Estimated by a model fitted to DFT

Crystal & Method & Work of separation [J/m²] \\
\hline
I4/mcm Zr2Ni(211) on I4/mmm NbGa3(101) & surrogate r²SCAN+rVV10 & 3.6 \\
TiB₂ (101̄2) (P6/mmm)/LaSn₃ (100) (Pm3̄m) interface & surrogate r²SCAN+rVV10 & 2.5 \\